# Machine-learning estimates (not calculations)

orthorhombic Ca₂CdSe₃ in Cmc2₁, orthorhombic by ML-DFT (r2SCAN) => bulk modulus K 40 GPa
Sn6PbO2 in P-31m by ML-DFT (PBEsol) => bulk modulus K 38 GPa